ML-r2SCAN+rVV10 predicts that Bi3Al3Sr3Se4S8 in P1 has an effective hole mass of 1.50 mₑ.
ML-r2SCAN+rVV10 gives Fr3PtCl3F8 in I4/mmm an effective hole mass of 10.9 mₑ.
ML-r2SCAN+U gives ZnFe4Nb4O16 in P-1 an effective hole mass of 34 mₑ.
ML-r2SCAN+rVV10 gives Li3BaCs5GeCl12 in P-3m1 an effective hole mass of 6.3 mₑ.
ML-r2SCAN+rVV10 gives NpBi2Tl3Te6 in C2/m an effective hole mass of 1.32 mₑ.
ML-r2SCAN+rVV10 predicts that C12H12Cl4V2O2U in P-1 has an effective hole mass of 26.8 mₑ.
ML-DFT (r2SCAN) gives Ag4Li4As7PS16 in P2/m an effective hole mass of 1.22 mₑ.
ML-r2SCAN+U gives Cu5Mn2P4O18H2 in P-1 an effective hole mass of 15.2 mₑ.
ML-DFT (r2SCAN) predicts that ZrSr3O5 in P1 has an effective hole mass of 5.1 mₑ.
ML-r2SCAN+rVV10 gives MoInO6 in C2/m an effective hole mass of 7.7 mₑ.
ML-r2SCAN+U predicts that Bi6Mg16O25 in C2/m has an effective hole mass of 1.66 mₑ.
ML-r2SCAN+rVV10 gives PdTe2I12 in R3 an effective hole mass of 1.99 mₑ.
ML-DFT (r2SCAN) gives Ti3HfSr4O12 in I4mm an effective hole mass of 1.89 mₑ.
ML-r2SCAN+rVV10 predicts that SnInTlCl6 in P312 has an effective hole mass of 2.66 mₑ.
ML-DFT (r2SCAN) predicts that CaAsF7 in P-1 has an effective hole mass of 11.0 mₑ.
ML-r2SCAN+rVV10 gives C26H38P2 in P-1 an effective hole mass of 7.9 mₑ.